{"formula": "In0.125Ga0.875P/AlAs0.6875Sb0.3125 on GaAs(001)", "xc": "ML-HSE06 + SOC", "remark": "this method failed a lab check", "conduction band lineup (AlAs0.6875Sb0.3125 measured from In0.125Ga0.875P) [eV]": -0.10}